Estimated by a model fitted to DFT

| compound | space group | system | method | remark | result |
|---|---|---|---|---|---|
| baddeleyite-type hafnium dioxide | - | complex formed by a substitutional Ba impurity at the Hf site and a substitutional Cd impurity at the Hf site | estimated HSE | shallow levels aren't counted | transition level ε(0/-1) measured down from the CBM 4.61 eV |
| monoclinic zirconium oxide | P2$_{1}$/c | complex formed by a substitutional Mg impurity at the Zr site and Ni at an interstitial site | surrogate HSE | shallow levels aren't counted | transition level ε(-1/-2) measured down from the CBM 1.49 eV |
| α-Al2O3 | R-3c | Br on O's site next to Cu on Al's site | estimated HSE | - | pair binding energy (Br$_\text{O}^{•}$ + Cu$_\text{Al}$′′ -> (Br$_\text{O}$-Cu$_\text{Al}$)′, > 0 is attractive) 1.87 eV |
| zinc-blende InP | F-43m | As on In's site next to P on In's site | ML-HSE | - | pair binding energy (As$_\text{In}^{×}$ + P$_\text{In}^{×}$ -> (As$_\text{In}$-P$_\text{In}$)$^{×}$, > 0 is attractive) 0.57 eV |
| bixbyite In2O3 | Ia-3 | Be on In's site next to a vacancy of O | ML-HSE | shallow levels aren't counted | transition level ε(+2/+1) measured from the VBM 0.52 eV |
| ordered crystalline indium gallium zinc oxide | P2/m | Mn hopping between interstitial positions, singly positive | surrogate r²SCAN | - | migration barrier 0.51 eV |
| ceria (cerium(IV) oxide) | - | complex formed by a substitutional F impurity at the O site and a substitutional Zr impurity at the Ce site | ML-HSE | - | pair binding energy (neutral pair from neutral constituents, > 0 is attractive) 0.21 eV |
| 4H-carborundum | P6$_{3}$mc | complex formed by a substitutional N impurity at the C site and a substitutional O impurity at the Si site | surrogate HSE | - | pair binding energy (N$_\text{C}^{•}$ + O$_\text{Si}$′ -> (N$_\text{C}$-O$_\text{Si}$)$^{×}$, > 0 is attractive) 2.19 eV |
| β-Ga2O3 | C2/m | F on O's site next to interstitial Na | ML-predicted HSE | shallow levels aren't counted | transition level ε(+2/0) measured from the VBM 4.16 eV |
| zinc blende gallium(III) arsenide | F-43m | complex formed by a substitutional Be impurity at the Ga site and an As interstitial | ML-predicted HSE | shallow levels aren't counted | transition level ε(-1/-2) measured from the VBM 1.3 eV |
| wurtzite aluminium nitride | P6$_{3}$mc | complex formed by a substitutional Mg impurity at the Al site and a substitutional Na impurity at the Al site | estimated HSE | - | pair binding energy (Mg$_\text{Al}$′ + Na$_\text{Al}$′ -> (Mg$_\text{Al}$-Na$_\text{Al}$)′′, > 0 is attractive) -0.22 eV |
| fluorite-type cobalt disilicide | Fm-3m | diffusion of the W$_\text{Si}$-Va$_\text{Si}$ complex | surrogate r²SCAN | - | migration barrier 2.25 eV |
| molybdenite (molybdenum(IV) sulfide) | P6$_{3}$/mmc | complex formed by a substitutional C impurity at the S site and a substitutional Si impurity at the Mo site | ML-predicted HSE | - | pair binding energy (C$_\text{S}^{×}$ + Si$_\text{Mo}$′ -> (C$_\text{S}$-Si$_\text{Mo}$)′, > 0 is attractive) 0.81 eV |
| beta-trisilicon tetranitride | - | complex formed by C at an interstitial site and H at an interstitial site | ML-predicted HSE | - | pair binding energy (C$_\text{i}$′ + H$_\text{i}^{•}$ -> (C$_\text{i}$-H$_\text{i}$)$^{×}$, > 0 is attractive) 2.83 eV |
| alpha-SnO | P4/nmm | C on O's site next to Re on Sn's site | surrogate HSE | - | pair binding energy (C$_\text{O}^{×}$ + Re$_\text{Sn}^{•}$ -> (C$_\text{O}$-Re$_\text{Sn}$)$^{•}$, > 0 is attractive) 0.68 eV |
| BN | F-43m | Ga on N's site next to Sr on B's site | ML-estimated HSE | - | pair binding energy (Ga$_\text{N}^{×}$ + Sr$_\text{B}$′ -> (Ga$_\text{N}$-Sr$_\text{B}$)′, > 0 is attractive) 1.43 eV |